# Learned estimates of DFT results for known or invented materials

AgGaCl5 (C2/c) was studied in ML-r2SCAN+rVV10, where its mean electron effective mass equals 6.3 m_e.